Rough figures, taken from calculations and perturbed at random.

The value we adopt for the approximate r2SCAN segregation energy from bulk Si of the fluorine interstitial defect at the interface formed by Si0.5Ge0.5 on the (001) face of silicon (0.84·10¹⁴ at./cm²) (remark: the alloy is an ordered stand-in) is 0.0 eV.
The approximate HSE06 with spin–orbit coupling number for the impurity segregation energy from the bulk of the Si0.5Ge0.5/amorphous Ti0.50(Si,Ge)0.50 interface (sample 9) with P in place of Si at site 1 of layer 3 (neighboring atoms: 2 Ge and 2 Si) is -0.11 eV.
If you need the W_sep (unrelaxed) for crystalline HfWC2 on amorphous ZrO2 with 2 O/nm² between them (remark: a learned potential made the glass), approximate r2SCAN gives about 3.50 J/m².
At the approximate HSE06 level, the metastable (2−/1−) defect level above the top of the valence band for a native O interstitial adjacent to a native O interstitial (O_i–O_i) in monoclinic zirconium oxide (P21/c) is 2.0 eV.
Here the binding energy (positive means attraction) for neutral pair from neutral constituents for Ca on Zr's site next to Sc on Zr's site in monoclinic ZrO2 (P21/c) (remark: the host may rearrange around Ca_Zr–Sc_Zr(0); the host may rearrange around Ca_Zr(0)) is given by approximate HSE06 as 1.01 eV.
Checked the approximate r2SCAN+rVV10 with HSE06 band edges conduction-band offset (film minus the substrate) for the PbS(100) [Fm-3m]/RbLaSe2(10-11) [R-3m] heterojunction and got about -1.55 eV.
Here the 3D migration barrier for Ar_i diffusion in diamond-cubic carbon (net charge 0) (remark: At the highest saddle the closed shell isn't the lowest electronic state) is given by approximate r2SCAN as 3.18 eV.
The approximate HSE06 number for the ΔE vs. main interface site (Si site, Si interior) of In in place of Si at the interface of GaP on Si(001) (1.69×10¹⁴ per cm²) is 0.92 eV.
The value we adopt for the approximate r2SCAN W_sep (unrelaxed) of crystalline Pt3Ta/Al2O3, interfacial oxygen 7 nm⁻² (remark: a learned potential made the glass) is 1.80 J/m².
For Co_i diffusion in bixbyite indium sesquioxide (triply positive) (remark: At the highest saddle the closed shell isn't the lowest electronic state; If the spin changes on the way, to 2 unpaired electrons, the barrier in r2SCAN in the smaller cell could be as low as 1.27 eV; If the spin changes on the way, to 4 unpaired electrons, the barrier in r2SCAN could be as low as 1.04 eV; If the spin changes on the way, to 4 unpaired electrons, the barrier in HSE06 could be as low as 0.83 eV), approximate r2SCAN gives the 3D migration barrier as about 1.86 eV.
The predicted upper limit of the migration energy for three-dimensional diffusion for Pt migration by the interstitial mechanism in ZnO (P63mc, wurtzite, charge +1, unpaired electrons: 1), using approximate r2SCAN, is 0.92 eV.
For a system consisting of the In0.5Ga0.5As/InP(001) heterojunction, the approximate HSE06 valence-band offset (In0.5Ga0.5As minus InP) is 0.41 eV.
Within the approximate HSE06 with spin–orbit coupling approximation, the conduction-band offset (second layer minus the first layer) for the In0.9375Ga0.0625As0.6875Sb0.3125/In0.125Al0.875Sb interface, pseudomorphic on InAs0.5625Sb0.4375(001) (remark: a layer has next to no gap) takes the value about 1.34 eV.
What does approximate r2SCAN give for the W_sep (unrelaxed) of SnTa on amorphous ZrO2 (remark: a learned potential made the glass)? 0.56 J/m².
When carbon substituted for germanium or silicon at the interface of Si0.5Ge0.5 grown on Si(110) (0.6·10¹⁴ at./cm²) (remark: the alloy is an ordered stand-in) is treated with approximate r2SCAN, the change in the band offsets of Si0.5Ge0.5 relative to Si is 0.01 eV.
As for diffusion of the In_Mg-V_Mg complex in rock-salt magnesia (singly negative), the highest saddle-point energy for solute jumps with approximate r2SCAN comes out at about 2.41 eV.
The approximate r2SCAN (VASP, on a learned potential's structure, mesh ang: 32) number for the segregation energy per defect of a Σ5(310) grain boundary in tungsten with phosphorus segregated to interstitial site 1 is about -3.13 eV.
We report the approximate HSE06 binding energy (positive means attraction) for neutral pair from neutral constituents for Hf-site Si adjacent to a native O interstitial (Si_Hf–O_i) in HZO (HfZrO4) (Pc, ordered alloy structure) as about 1.48 eV.
